Crystal  Symmetry  Functional  Formation energy per atom [eV/atom]
trigonal Sc3CoAg4Ir  P-3m1, #164  ML-r2SCAN  -0.34
rhombohedral Ba2CoAs10Rh7  R-3m, #166  ML-r2SCAN  -0.65